| compound | space group | method | remark | result |
|---|---|---|---|---|
| LuSc₃Al₈ | R3m | ML-r²SCAN | - | formation energy per atom -0.52 eV/atom |
| non-crystalline hafnium zirconium oxynitride (Hf₀.₆Zr₀.₄O₁.₇₆₉N₀.₁₅₄) | - | ML-r²SCAN+rVV10 | a learned potential made the glass | energy of formation from the elements -3.52 eV/atom |